# Approximate values from a learned model for materials that may not exist (not first-principles results)

With ML-DFT-r2SCAN, we obtain for RbNaSeSO$_7$ (space group P$\bar{1}$) an energy of formation of -1.5 eV per atom.
With ML-DFT-r2SCAN, we obtain for NaCa$_3$IrO$_6$ (space group C2/m) a mean electron mass of 9 electron masses.
With ML-DFT-r2SCAN, we obtain for ordered PtGe$_{0.5}$Si$_{0.5}$ (space group P2$_1$/m) a resistivity at 300 K of 22 μΩ cm.
With ML-r2SCAN with HSE06 band edges, we obtain for ZrIr3 on Si(111), with segregated B (remark: this method failed a lab check) an electron barrier of 0.6 eV.
With ML-DFT-r2SCAN, we obtain for La$_3$GaAl$_3$ (space group C2/m) a plasma frequency of 1.9 eV.
Calculations on Pb(111) on α-silicon nitride-structured Si$_3$N$_4$(10$\bar{1}$0) with ML-r2SCAN+rVV10 (remark: this method failed a lab check) yield a work of separation of 1.2 J/m².
With ML-DFT-r2SCAN, we obtain for the (110) facet of Li$_4$SeO$_5$ (space group C2/c) a surface energy of 0.6 J/m².
Calculations on Ca(111) on BaO-ended BaSnO3(001) (cubic perovskite structure) with ML-r2SCAN+rVV10 (remark: this method failed a lab check) yield a work of separation of 1.1 J/m².
Calculations on Pd(111) on Ni2B(101) (CuAl2 structure) with ML-r2SCAN+rVV10 (remark: this method failed a lab check) yield a work of separation of 4.1 J/m².
Calculations on the Al(100)/1L-SnO junction with ML-r2SCAN+rVV10 yield a unrelaxed work of separation of 0.5 J/m².
Calculations on a neutral Co vacancy in Ta2WCo2Au2 (space group I4/mmm) (Co-rich) with ML-DFT-r2SCAN yield a defect formation energy of 1.6 eV.
Calculations on a Li substitutional on Hg (Li$_\text{Hg}$) in La$_3$HgAlS$_7$ (space group P6$_3$) with ML-DFT-HSE06 (remark: further charges may be stable) yield a transition level above valence band (0/-1) of 0.4 eV.
With ML-r2SCAN with HSE06 band edges, we obtain for an O vacancy (V$_\text{O}$) in KTaB$_2$O$_6$ (space group Pmn2$_1$) (at the chemical potential limit most favorable to the defect) (remark: further charges may be stable) a formation energy with Fermi level in mid gap of -0.8 eV.
Calculations on SrAl$_2$O$_4$ (space group Pbcn) with ML-r2SCAN+rVV10 yield a shear modulus of 60 GPa.
With ML-DFT-r2SCAN, we obtain for CoHf amorphous alloy (atomic ratio Co:Hf = 91:9) (remark: a learned potential made the glass; the modulus is about 15% above a fully relaxed glass's) a Young's modulus of 156 GPa.
Calculations on BaOsO4 (space group P21/c) with ML-r2SCAN and HSE06 yield an electronic permittivity of 3.8.
With ML-DFT-r2SCAN, we obtain for Cs2TcO3F3 (space group P3m1) (remark: without LO-TO splitting) a top optical phonon of 971 cm⁻¹.
With ML-DFT-r2SCAN, we obtain for an amorphous SiO$_2$–HfO$_2$ dielectric stack incorporating a layer of Ta–V–O with cation fractions of 50% Ta and 50% V (remark: a learned potential made the glass; this method failed a lab check; the HfO2 is largely crystalline) a threshold shift of -0.29 V.
Calculations on a neutral F vacancy (Vac$_\text{F}$) in Ca$_2$Ti$_2$V$_2$OF$_2$ (space group I4/mmm) (under fluorine-rich conditions) with ML-DFT-r2SCAN yield a defect formation energy of 6.0 eV.
With an ML model of a dielectric-dependent hybrid with spin–orbit coupling, we obtain for β-Al$_{0.25}$In$_{0.5}$Ga$_{1.25}$O$_3$/β-In$_{0.5}$Al$_{1.5}$O$_3$ (substrate: β-AlIn$_{0.25}$Ga$_{0.75}$O$_3$($\bar{2}$01)) (remark: this method failed a lab check) a hole barrier from the first layer into the second of 0.4 eV.
Calculations on a Ca gate on Al$_2$O$_3$ with ML-DFT-r2SCAN (remark: a learned potential made the glass; this method failed a lab check) yield an effective work function of 3.3 eV.
Calculations on TlSi2GeSe6 (space group Amm2) with ML-DFT-HSE06 yield a predicted band gap of 2.2 eV.
With ML-r2SCAN with HSE06's shift, we obtain for amorphous Si59Al28P13 oxide (remark: a learned potential made the glass; this method failed a lab check) a predicted Tauc gap of 7.0 eV.
Calculations on Nb5Si3 on ZnSe(110) with ML-DFT-r2SCAN yield an interface energy of 1.2 J/m².